Yb(110)/SrSb$_2$O$_6$(10$\bar{1}$2) junction by ML-r2SCAN+rVV10 (remark: this method failed a lab check) => work of separation per unit area 4.72 J/m^2
WLaO$_4$Cl (P2$_1$/c) by ML-r2SCANh (remark: without LO-TO splitting) => highest phonon wavenumber at q = 0 (without LO–TO splitting) 1004 cm⁻¹
C$_8$H$_{11}$BO$_4$ (1$\bar{1}$1) (P$\bar{1}$), from the bulk band edges by ML-DFT (r2SCAN) => ionization potential 5.93 eV
Zn$_{0.375}$Hg$_{0.625}$S–Zn$_{0.6875}$Hg$_{0.3125}$Se heterointerface (substrate: GaAs$_{0.8125}$P$_{0.1875}$(001)) by ML-HSE06 + spin-orbit coupling (remark: this method failed a lab check) => valence band offset (Hg$_{0.625}$Zn$_{0.375}$S relative to Hg$_{0.3125}$Zn$_{0.6875}$Se) -0.44 eV
KBr(100)/Ba$_2$TiSi$_2$O$_8$(100) heterojunction by ML-r2SCAN+rVV10 with HSE06 band edges => valence band offset (KBr relative to Ba$_2$TiSi$_2$O$_8$) 0.95 eV
NiGe contact on 6H-SiC(0001) by ML-DFT (r2SCAN) => interfacial energy σ 1.70 J/m^2
AuAl$_2$(111) contact to 1L-ZrS$_2$ by ML-r2SCAN+rVV10 with HSE06 band edges (remark: this method failed a lab check) => Schottky barrier Φ$_n$ 0.36 eV
Ba$_7$Sr$_7$MnTe$_{11}$Rh$_2$Au$_7$ (F$\bar{4}$3m) by ML-r2SCAN and r2SCAN+rVV10 => high-frequency dielectric constant 8.8
ZrU$_2$K$_3$S$_6$ (C2/m) by ML-hybrid DFT (HSE06) => estimated band gap E$_g$ 0.00 eV
RhTaTe2 (I4mm), (310) surface by ML-r2SCAN+rVV10 => specific surface energy 0.59 J/m^2
Ag (Fm$\bar{3}$m), isolated Sn impurity by ML-DFT (r2SCAN) => heat of solution with respect to the pure elemental solute 0.04 eV
Fe$_2$Mo$_3$N (221) (P4$_1$32) by ML-DFT (r2SCAN) => specific surface energy 2.66 J/m^2